Estimates, from a fitted model

# ML-estimated a-axis length [ångströms]; ML-estimated formation enthalpy [eV per atom]; ML-estimated Debye temperature θ_D [K]; ML-estimated melting point [K]; ML-estimated bulk modulus [GPa]
P-62m Sr3Rh9Sn3Ge2 is 6.7 -0.66 312 1663 122
hexagonal Zr5Ti3Cu (P63/mcm, #193) is 6.4 -0.07 275 1372 96
cubic Mg2AgPb (F-43m, #216) is 7.1 -0.14 196 826 49.6
I-4 ZnHg(OCN)4 is 11.7 -0.43 214 580 19.4
hexagonal Yb2Si (P63/mmc, #194) is 5.65 -0.58 202 1456 47.4
cubic Ca3.27Ho0.73Bi3 (I-43d, #220) is 9.3 -1.0 192 1674 41.7
cubic Yb4Ru7As6 (Im-3m, #229) is 7.9 -0.79 280 1867 142
F-43c Cu3La7ClO13 is 4.99 -3.0 372 1956 122